Within ML-r²SCAN, orthorhombic Sr3Cu11 (Immm, no. 71) is found to have a volume scaling exponent of the magnetic moment of 0.33.
Within ML-r²SCAN, GdO (Pm-3m) is found to have a volume scaling exponent of the magnetic moment of 0.10.
Fe8Ni3Te3P6O31 (P1) was studied in ML-r²SCAN+U, where its volume scaling exponent of the magnetic moment equals 0.06.
Within ML-r²SCAN+U, monoclinic MnIn3Cu2O8 (C2, no. 5) is found to have a volume scaling exponent of the magnetic moment of 0.28.